Estimated by a model fitted to DFT

ferroelectric orthorhombic hafnium oxide, complex of Li at the Hf position and Cu at the Hf position (Li_Hf–Cu_Hf) by surrogate HSE06 (remark: shallow levels aren't counted) => acceptor level (-1/0) above Ev 1.06 eV